Estimates, from a fitted model

Columns: ML-estimated mean atomic volume [Å³]; ML-estimated Debye temperature θ_D [K]; ML-estimated formation enthalpy [eV/atom]; ML-estimated thermal conductivity [W m⁻¹ K⁻¹]; ML-estimated bulk modulus [GPa]
AlAs₀.₃₅P₀.₆₅, 21.2 466 -0.75 29.6 84
Al₂CoSb, 16.94 374 -0.31 28.4 105
ordered MgSe₀.₅S₀.₅, 19.43 416 -1.64 4.51 66
C9Cl0.3I7.7, 25.8 144 0.34 1.85 12.6
KCuHSeO₅, 13.05 308 -1.18 1.96 36.0
Ca₂Ge₀.₉₉Mn₀.₀₁O₄, 14.25 484 -2.91 5.0 96
CdBi₁₂Cl₁₀, 31.2 127 -0.61 0.71 29.4
Mg2Na2FeCl8, 22.7 269 -1.94 1.21 27.0
NaBiSe2O6, 15.20 259 -1.22 0.99 39.2
Cs₁₀Cd₂As₄S₁₃, 33.8 145 -1.08 0.495 17.2
GdTi₁₈Co₃O₃₈, 11.01 608 -3.13 2.38 189
YIn2Ni5, 15.10 304 -0.36 17.2 128
RbNbGeO₅, 15.22 391 -2.44 1.66 78
GeTe₀.₈₅Se₀.₁₅ (Fm3̄m, cubic), 26.4 231 -0.19 1.41 40.9
VSnS2, 19.20 278 -0.85 12.1 70
Ba5Sm4Gd8Co4S27, 22.8 267 -2.06 0.77 66
Bi₃.₇₆Sb₀.₂₄Se₃, 29.8 158 -0.25 0.62 45.4
H₄C₆BrIO, 14.60 188 -0.04 1.94 10.4
SrYO₃, 15.17 427 -3.31 3.66 113
SrAgSn2, 27.1 208 -0.47 16.4 48.9
Rb₄P₃O₁₆, 17.04 238 -1.62 1.19 22.8
K3SrHP2O8, 14.17 371 -2.63 1.14 45.6
Rb₂PdBr, 35.7 136 -0.95 1.10 15.9
Ba₂Na₂B₁₀H₂Se₁₉, 23.8 169 -0.55 1.20 17.6
RbNaSiCl₆, 26.7 185 -1.82 0.68 13.3
MgCu2WO6, 11.00 412 -1.85 2.82 115
AgP2H8Br, 12.87 228 -0.16 1.15 16.7
KPr2RuO6, 14.35 351 -2.59 2.07 102
TbMgAg, 23.5 205 -0.28 16.5 58
KCrFO₃, 15.99 253 -2.04 1.53 21.2
CsZnCl₃, 30.5 152 -1.88 0.61 13.7
Ge₁₀Ir₁₄Sr₅, 17.71 312 -0.55 14.8 167